Estimates, from a fitted model

Columns: ML-estimated bulk modulus [GPa]; ML-estimated highest Raman-active frequency [cm-1]; ML-estimated average volume per atom [Å³]; ML-estimated Young's modulus [GPa]; ML-estimated hardness H [GPa]
Zn₀.₅₇Cd₀.₄₃Te is 45.3 183 30 49.8 0.9
NaMn0.97Fe0.03PO4 [Pnma] is 87 1125 11.5 104 4.0
HfSnO₄ is 208 777 11.8 248 10
IrSnPd2 [Fm-3m] is 197 185 15.4 153 3.3
BaPd₁₃ is 156 222 16.3 123 1.5
As₃Be₃ClNa₄O₁₂ is 59 1022 13.5 77 3.4
Tb₀.₂Ho₀.₈Sb is 65 166 29 97 3.1
KCaF₃ is 50 376 16.8 70 0.9
CaMnAs₂O₅ is 57 803 14.7 68 3.5
Ca2LaTaN4 is 103 806 16.2 131 7.7
ordered CuTe₁.₅Se₁.₅ is 45.7 210 25 47.5 2.0
YZnCu₄ is 107 262 15.0 127 6.1
SrAs₂ is 41.6 232 26 59 3.0
Rh₄B₃ is 252 633 10.8 241 10
EuPb₂ is 39.7 123 31 50 0.9
BiNZn₃ [Pm-3m] is 82 379 16.7 80 2.7
Te₃Ru₂ is 94 242 22 119 4.0
YPb is 60 138 28 83 1.5
Ba3Ti is 11.0 140 49 15.1 0.62
GdPd₃Si₀.₀₀₄₄B₀.₄₃₅₆ is 146 385 16.0 129 4.3
AlS is 31.9 478 21 53 2.5
DyRhO₃ is 200 644 11.4 212 13
ZrSc2 is 65 214 24 81 1.3
CeAlN₀.₈Ge₀.₂ is 99 549 18.4 146 7.5
Li(FeSb₃)₄ [Im-3] is 91 287 22 123 4.2
Y₂Sn₂Se₇ is 42.7 246 26 55 2.2
MnTi2N5 is 182 883 10.7 224 10
Ho₂SrIn₂O₇ is 156 678 13.6 176 8
FeSeO₃ is 66 823 12.9 85 4.0
K₁.₅₂Na₀.₄₈MgC₂O₆ [R-3m] is 56 1430 12.1 75 3.0
TeCl2O is 13.3 772 25 19.7 0.9
CsSn₃ is 16.7 168 39 22.8 1.1